Estimated by a model fitted to DFT

We ran ML-r2SCAN+rVV10 on the orthorhombic W₂C(101)/B2 VTc(100) interface and found that its work of separation per unit area is 6.3 J m⁻².
We ran ML-r2SCAN+rVV10 on the rhombohedral Zr₃O(101̄1)/hexagonal Sr(101̄0) interface and found that its work of separation per unit area is 1.5 J m⁻².
When the orthorhombic V₂C(110)/cubic FeNi₃(110) interface is calculated with ML-r2SCAN+rVV10, the work of separation per unit area is 5.7 J m⁻².
We ran ML-r2SCAN+rVV10 on the hexagonal Nb₄AlC₃(0001)/cubic Ti₂C(111) interface and found that its work of separation per unit area is 5.6 J m⁻².